Learned estimates of DFT results for possibly hypothetical materials (not calculations):

Calculations on a (0 1 0)-oriented Ga3AuIn surface [P2_1/m] with ML-DFT-r2SCAN yield an adsorption energy of CH3 by r2SCAN of 0.79 eV.